Estimates, from a fitted model

Columns: ML-estimated band gap [electron-volts]; ML-estimated thermal conductivity k [W/m·K]
As₂Co₂S₂O₁₁: 3.59 2.62
AlP₀.₈As₀.₂: 2.25 23.9
S₀.₄Se₀.₆As: 1.88 1.04
P3₂21 Bi₆Se₁₀Sn: 0.44 0.62
BiAsO₀.₈Te₀.₂Se₂: 0.76 0.61
Hg₅SeS₄: 0.89 0.70
Cs6Ba2V4GeS26: 1.65 0.67
I4̄ Cu₂ZnPd₀.₈₃Ge₀.₁₇S₄: 1.31 3.35
Ti(WO₄)₂: 3.44 3.70
RbZnFeSe₃: 1.19 1.44
CsNdSe₂S₆: 2.12 0.67
VBi₀.₉₇Sb₀.₀₃S₂O₈: 2.28 1.66
KGdO₂: 5.28 4.79
Pnma Cs₂MgAl₀.₂₅In₁.₇₅S₅: 3.34 0.70
Sr2PbS0.4O3.6: 2.70 1.14
LaInS₃: 1.60 1.16